Machine-learning estimates, not calculations

With estimated r2SCAN+rVV10, we obtain for Pnma NdGaO3(001) on F-43m BP(110) an ideal work of separation of 2.24 J/m2.
With estimated r2SCAN+rVV10, we obtain for hexagonal NbAu$_2$(11$\bar{2}$0) deposited on L10 MnPt(001) an ideal work of separation of 3.82 J/m2.